# Output of a DFT surrogate for real and hypothetical materials (not calculations)

crystal & symmetry & theory & remark & estimated bandgap energy [eV] \\
\hline
Fe1 Mn6 Rh2 Si1 & F4̄3m, cubic & ML-r²SCAN & - & 0.00 \\
Ga4 Mg2 N8 Ti1 Zr1 & P1, triclinic & ML-r²SCAN & - & 3.04 \\
TiV2O6 & Amm2 & ML-r2SCAN+U & - & 0.82 \\
Cu2BeS6 & Pnnm & ML-r2SCAN+rVV10 & - & 0.00 \\
Hg1 I2 S3 Sc2 & C2, monoclinic & ML-r2SCAN+rVV10 & - & 1.80 \\
Ba3ScSb4 & P4/mmm & ML-r²SCAN & - & 0.00 \\
Nb5Se2O2 & P42/n & ML-r²SCAN & - & 0.00 \\
La4Pd & I4/mmm & ML-r2SCAN+rVV10 & - & 0.00 \\
Ca3 Ni1 Pt2 Y1 & R3̄m, rhombohedral & ML-r²SCAN & - & 0.00 \\
Mg6 Nd2 Sn3 & P6̄2m, hexagonal & ML-r²SCAN & 4f levels left out & 0.00 \\
Co1 Na2 O10 Si4 & P1̄, triclinic & ML-r2SCAN+U+rVV10 & - & 3.70 \\
La2 Mg1 Ni1 O6 & R3̄, rhombohedral & ML-r2SCAN+U & - & 1.76 \\